Approximate values: calculated results with some random noise added.

The approximate HSE functional places the pair binding energy for neutral pair from neutral constituents (energy cost of separating the pair) for a hafnium dopant on an aluminum site next to a magnesium dopant on an aluminum site in theta-aluminium oxide at 5.75 eV.
Estimated migration barrier in the (0 0 1) plane for interstitial arsenic diffusion in tetragonal stannous oxide (charge state -1) (approximate r²SCAN): about 1.2 eV.
For C on O's site next to La on Al's site in α-Al2O3 (R-3c), we find the approximate HSE pair binding energy for neutral pair from neutral constituents (energy cost of separating the pair) to be about 0.84 eV.
For C migration by the interstitial mechanism in W (Im-3m, bcc), the approximate r²SCAN migration energy (E$_{m}$) for three-dimensional transport is about 1.91 eV.
Q: What is the approximate r2SCAN (VASP, relaxed, k points: 6) ΔΦ$_{Bn}$ for Al for Ge in plane 5 (site 3, with 1 Ge and 3 Si as neighbours) at a contact of amorphous Ti0.33(Si,Ge)0.67 on Si0.5Ge0.5, sample 4? A: about 0.89 eV.
Here the pair binding energy for neutral pair from neutral constituents (energy cost of separating the pair) for a gallium dopant on a zirconium site next to a tantalum dopant on a zirconium site in monoclinic zirconium oxide (P2$_{1}$/c, No. 14) is given by approximate HSE as 3.91 eV.
When an oxygen divacancy in ferroelectric orthorhombic hafnium dioxide is treated with approximate HSE, the metastable E$_{CBM}$ - E(0/−) is 1.0 eV.
When a tantalum dopant on a tin site next to a zinc dopant on a tin site in rutile stannic oxide (P4$_{2}$/mnm, No. 136) is treated with approximate r²SCAN, the E(+/0) - E$_{VBM}$ is -0.45 eV.
